Machine-learning estimates, not calculations

| crystal | theory | remark | work of separation [J/m2] |
|---|---|---|---|
| ScSi (010) deposited on LaCu2 (10-11) | ML-estimated r²SCAN+rVV10 | - | 2.1 |
| Th2N2Te (101) deposited on YSF (0001) | ML-estimated r²SCAN+rVV10 | - | 1.68 |
| PtSi (011) deposited on PdGe (011) | ML-estimated r²SCAN+rVV10 | - | 2.68 |
| RuAl2 (001) deposited on RbTbS2 (10-14) | ML-estimated r²SCAN+rVV10 | - | 0.99 |
| TiSe2 (0001) deposited on PtSe2 (0001) | ML-estimated r²SCAN+rVV10 | - | 0.32 |
| NiSi (001) deposited on Ga (111) | ML-estimated r²SCAN+rVV10 | - | 2.11 |
| HfSiS (001) deposited on PrCd (100) | ML-estimated r²SCAN+rVV10 | - | 1.54 |
| tetragonal MoO2 (100) deposited on PaIr3 (100) | ML-estimated r²SCAN+rVV10 | - | 2.37 |
| Pm-3m TbZn(100) on Pnma Ba3GeO(010) | ML-estimated r²SCAN+rVV10 | this method failed a lab check: work of separation | 1.38 |
| P6222 TaGe2(10-11) on I4/mmm TiAl3(112) | ML-estimated r²SCAN+rVV10 | - | 2.66 |
| NaBr (100) deposited on Ba2ZrO4 (001) | ML-estimated r²SCAN+rVV10 | - | 0.67 |
| R-3m KPrS2(10-14) on R-3m KLaS2(10-14) | ML-estimated r²SCAN+rVV10 | - | 0.96 |
| CoF2 (100) deposited on SrS (100) | ML-estimated r²SCAN+rVV10 | - | 0.7 |
| Cmcm YGe3(001) on Pm-3n W(111) | ML-estimated r²SCAN+rVV10 | - | 4.09 |
| P21/c Co2Al9(001) on P-3m1 HfS2(0001) | ML-estimated r²SCAN+rVV10 | this method failed a lab check: work of separation | 0.79 |
| P6/mmm BaAg5(10-10) on Pnnm CuSe2(010) | ML-estimated r²SCAN+rVV10 | - | 1.65 |
| Zr9S2 (001) deposited on tetragonal MoO2 (001) | ML-estimated r²SCAN+rVV10 | - | 4.02 |
| CuGaO2 (01-12) deposited on CdTe (110) | ML-estimated r²SCAN+rVV10 | - | 0.4 |
| HfMo2 (110) deposited on Th3P4 (110) | ML-estimated r²SCAN+rVV10 | this method failed a lab check: work of separation | 3.55 |
| CuAu3 (111) deposited on tetragonal YSi2 (001) | ML-estimated r²SCAN+rVV10 | - | 2.29 |
| BaS (100) deposited on La2O2Se (01-11) | ML-estimated r²SCAN+rVV10 | - | 0.5 |
| Ni3N (0001) deposited on YRh2 (111) | ML-estimated r²SCAN+rVV10 | - | 3.87 |
| Ti5Al2C3 (0001) deposited on ScAs (100) | ML-estimated r²SCAN+rVV10 | - | 3.05 |
| Si (110) deposited on BaMoO4 (001) | ML-estimated r²SCAN+rVV10 | - | 1.04 |
| In (110) deposited on KZnF3 (100) | ML-estimated r²SCAN+rVV10 | this method failed a lab check: work of separation | 0.47 |
| ZrS (001) deposited on ZnF2 (100) | ML-estimated r²SCAN+rVV10 | this method failed a lab check: work of separation | 0.89 |
| Mg (0001) deposited on CuInS2 (101) | ML-estimated r²SCAN+rVV10 | this method failed a lab check: work of separation | 1.15 |
| Fd-3m ZrW2(110) on Ia-3 Gd2O3(110) | ML-estimated r²SCAN+rVV10 | this method failed a lab check: work of separation | 2.81 |
| Ta3B2 (111) deposited on BeO (10-10) | ML-estimated r²SCAN+rVV10 | this method failed a lab check: work of separation | 2.25 |
| SrCaGe (100) deposited on SrMg2Sb2 (10-11) | ML-estimated r²SCAN+rVV10 | - | 0.9 |
| BaAg2 (112) deposited on CaCN2 (01-12) | ML-estimated r²SCAN+rVV10 | this method failed a lab check: work of separation | 0.68 |
| BiAlO3 (11-20) deposited on Cu3NbS4 (110) | ML-estimated r²SCAN+rVV10 | - | 0.96 |